Machine-learning estimates, not calculations

## zinc-blende gallium phosphide [F-43m], interstitial vanadium diffusion, charge state +2
estimated r2SCAN meta-GGA results
migration barrier: 1.51 eV

## anatase TiO2, Ti vacancy and a vacant Ti site side by side
surrogate HSE06 results
binding energy of the neutral pair: 0.9 eV

## wurtzite GaN, O_N-Y_Ga pair
ML-HSE06 results
association energy for O_N(+1) + Y_Ga(0) → O_N–Y_Ga(+1): 0.45 eV

## YOF [R-3m], interstitial Sn atom carrying total charge 0, rhombohedral
ML-estimated r2SCAN results
migration barrier: 1.36 eV

## zinc-blende GaAs, nearest-neighbor pair of a Se_As substitution and Mo replacing a Ga atom
ML-estimated HSE06 results
binding energy (positive if they attract) (Mo_Ga(0) + Se_As(+1) → Mo_Ga–Se_As(+1)): 0.27 eV

## silicon, V_Si-Ni_i pair
estimated HSE06 results
remark: shallow levels aren't counted
-1/-2 transition level relative to the CBM (downward): 0.17 eV

## tetragonal SrTiO3, Nb-on-Sr substitution adjacent to one Ni atom in an interstitial position
surrogate HSE06 results
binding energy (positive if they attract) (between neutral defects): 0.48 eV

## MoS2, Si in interstitial configuration in the -2 charge state, bulk 2H
ML-predicted HSE06 results
migration barrier: 1.14 eV